Calculated results with some random noise added

compound & symmetry & case & method & remark & result \\
\hline
Si & - & substitutional Al complexed with an interstitial Cu atom & approximate HSE06 & - & binding energy of the complex ((Al_Si-Cu_i)^0 from Al_Si^- + Cu_i^+, positive if bound) 0.67 eV \\
GaN & - & Al at the Ga position complexed with Al at the Ga position & approximate HSE06 & - & binding energy of the complex (n-type limit, EF = Ec, positive if bound) 0.07 eV \\
GaAs & - & O at the As position complexed with an interstitial H atom & approximate HSE06 & - & binding energy of the complex (neutral pair from neutral constituents, positive if bound) 2.67 eV \\
monoclinic ZrO2 & - & Ge at the Zr position complexed with Si at the Zr position & approximate HSE06 & - & (2-/0) transition level below the conduction band 1.44 eV \\
hexagonal BN & - & Si at the B position complexed with an interstitial H atom & approximate HSE06 & - & binding energy of the complex (neutral pair from neutral constituents, positive if bound) 3.95 eV \\
HfO2 & Pca21 & Al at the Hf position complexed with Sc at the Hf position & approximate HSE06 & the host may rearrange around Al_Hf–Sc_Hf(0); the host may rearrange around Al_Hf(+1); the host may rearrange around Sc_Hf(+1) & binding energy of the complex (Fermi level at the host's own trapped hole's level, positive if bound) 0.95 eV \\
MgO & - & N at the O position complexed with Na at the Mg position & approximate HSE06 & - & binding energy of the complex ((N_O-Na_Mg)^- from N_O^0 + Na_Mg^-, positive if bound) 0.22 eV \\
2H-WS2 & - & Re at the W position complexed with a W vacancy defect & approximate HSE06 & - & (-/0) acceptor level below the conduction band 1.59 eV \\
α-quartz SiO2 & P3221 & C on O's site next to Zr on Si's site & approximate HSE06 & C_O–Zr_Si(-2) has rearranged away from the named sites & binding energy of the complex ((C_O-Zr_Si)^2- from C_O^2- + Zr_Si^0, positive if bound) 1.47 eV \\
α-Al2O3 & R-3c & C at the O position complexed with Si at the Al position & approximate HSE06 & - & (0/+) donor level above the valence band 3.16 eV \\
zircon-type HfSiO4 & I41/amd & Br hopping between interstitial positions, singly negative & approximate r2SCAN & In r2SCAN a form with the displaced host atom further from the guest, or the host further rearranged, lies up to 1.1 eV below the lowest compact form & migration barrier Em in the [0 0 1] direction 0.26 eV \\
diamond-cubic Ge & Fd-3m & Al on Ge's site next to N on Ge's site & approximate HSE06 & - & binding energy of the complex (neutral pair from neutral constituents, positive if bound) 1.39 eV \\
β-Si3N4 & P63/m & Ti on Si's site next to interstitial H & approximate HSE06 & some electrons of Ti_Si–H_i(-3) may be the host's own & (3-/2-) triple acceptor level above the valence band 6.49 eV \\
ordered Hf0.5Zr0.5O2 & Pc & Al at the Zr position complexed with Al at the Zr position, ordered alloy phase & approximate HSE06 & the host may rearrange around Al_Zr–Al_Zr(0) & binding energy of the complex ((Al_Zr-Al_Zr)^0 from Al_Zr^0 + Al_Zr^0, positive if bound) 1.62 eV \\
rhombohedral perovskite LaAlO3 & - & F at the O position complexed with N at the O position & approximate HSE06 & - & binding energy of the complex ((F_O-N_O)^0 from F_O^+ + N_O^-, positive if bound) 0.6 eV \\
C-type Y2O3 & - & Zr at the Y position complexed with Zr at the Y position & approximate HSE06 & - & binding energy of the complex ((Zr_Y-Zr_Y)^2+ from Zr_Y^+ + Zr_Y^+, positive if bound) 0.31 eV \\
InGaZnO4 & P2/m & antisite Zn on the Ga sublattice complexed with a Ga vacancy defect, ordered alloy phase & approximate HSE06 & the host may rearrange around Zn_Ga–v_Ga(0); the host may rearrange around v_Ga(0); v_Ga can rearrange into a lower defect & binding energy of the complex (neutral pair from neutral constituents, positive if bound) 1.27 eV \\
AlAs & - & vacancy-mediated Be diffusion on the Al sublattice, net charge -4 & approximate HSE06 & The guest and the vacancy have formal charges of one sign, so they may repel, and be kept together only by the definition & barrier to long-range migration in three dimensions 1.65 eV \\
monoclinic Ga2O3 & - & Cl at the O position complexed with N at the O position & approximate HSE06 & - & (0/+) donor level above the valence band 1.74 eV \\
GaSb & - & Be at the Ga position complexed with Be at the Ga position & approximate HSE06 & - & binding energy of the complex (n-type limit, EF = Ec, positive if bound) -0.17 eV \\
CdTe & - & Ag at the Cd position complexed with Ga at the Cd position & approximate HSE06 & - & binding energy of the complex (neutral pair from neutral constituents, positive if bound) 1.8 eV \\
AlN & - & Mg at the Al position complexed with O at the N position & approximate HSE06 & - & binding energy of the complex ((Mg_Al-O_N)^0 from Mg_Al^- + O_N^+, positive if bound) 1.19 eV \\
zinc-blende InP & F-43m & Si on In's site next to interstitial H & approximate HSE06 & - & (0/2+) transition level above the valence band 0.93 eV \\
sinoite (Si2N2O) & - & O vacancy defect complexed with an interstitial H atom & approximate HSE06 & the atom fills the vacancy & binding energy of the complex ((Vac_O-H_i)^+ from Vac_O^0 + H_i^+, positive if bound) 0.75 eV \\